Estimates for ideal, clean interfaces

compound & method & remark & work of separation W$_{sep}$ [J/m2] \\
\hline
orthorhombic Ag$_{3}$Sn(001)/orthorhombic ScGe(010) interface & ML-predicted r2SCAN+rVV10 & - & 1.55 \\
cubic ThN(100)/orthorhombic perovskite NaMgF$_{3}$(001) interface & ML-predicted r2SCAN+rVV10 & this method failed a lab check: work of separation & 0.84 \\
P42/mnm TaO2(100) on Fm-3m InTe(111) & ML-predicted r2SCAN+rVV10 & - & 0.44 \\
fcc Cu(111)/hexagonal Hf(0001) interface & ML-predicted r2SCAN+rVV10 & - & 4.07 \\
Cmcm CaAg(010) on Fm-3m Rb2O(111) & ML-predicted r2SCAN+rVV10 & this method failed a lab check: work of separation & 0.61 \\
monoclinic Ni$_{3}$Sn$_{4}$(001)/tetragonal CuAu(101) interface & ML-predicted r2SCAN+rVV10 & - & 2.16 \\
monoclinic SrNb$_{2}$O$_{6}$(010)/half-Heusler ZrCoBi(110) interface & ML-predicted r2SCAN+rVV10 & - & 1.49 \\
Im-3m Mo(110) on Pmn21 Ag3AsS4(010) & ML-predicted r2SCAN+rVV10 & this method failed a lab check: work of separation & 2.66 \\
trigonal Sc$_{2}$C(0001)/face-centered cubic Ag(111) interface & ML-predicted r2SCAN+rVV10 & - & 2.65 \\
trigonal BaMg$_{2}$P$_{2}$(0001)/hexagonal GaN(0001)A interface & ML-predicted r2SCAN+rVV10 & - & 2.16 \\
tetragonal MgF$_{2}$(110)/cubic ZrO$_{2}$(110) interface & ML-predicted r2SCAN+rVV10 & - & 1.05 \\
CsCl-type TbMg(100)/antifluorite Rh$_{2}$P(100) interface & ML-predicted r2SCAN+rVV10 & - & 4.65 \\